Q: What does ML-r2SCAN and r2SCAN+rVV10 give for monoclinic Tl$_2$PbZrS$_4$ in C2/c?
A: The static dielectric constant is 38.1.

Q: What does ML-DFT-r2SCAN give for orthorhombic Cd$_2$MgS$_3$ in Imm2?
A: The static dielectric constant is 7.9.

Q: What does ML-r2SCAN+U, with HSE06's ε∞ give for monoclinic CuAl$_3$O$_6$ in P2$_1$/c?
A: The static dielectric constant is 12.6.

Q: What does ML-PBEsol+U give for triclinic Bi$_3$SiO$_6$ in P$\bar{1}$?
A: The static dielectric constant is 29.7.

Q: What does ML-r2SCANh give for orthorhombic Ba$_3$CaTe$_4$ in Ima2?
A: The static dielectric constant is 12.0.

Task: estimate the ML-r2SCAN+U and HSE06 result for orthorhombic Co$_2$IrF$_9$ in Fdd2.
Answer: static dielectric constant 5.92

Q: What does ML-r2SCAN and r2SCAN+rVV10 give for rhombohedral PdS$_2$ in R$\bar{3}$m?
A: The static dielectric constant is 18.0.

Task: estimate the ML-r2SCAN+U+rVV10 and HSE06 result for triclinic H$_5$Rh$_5$Se$_4$O$_6$ in P$\bar{1}$.
Answer: static dielectric constant 11.1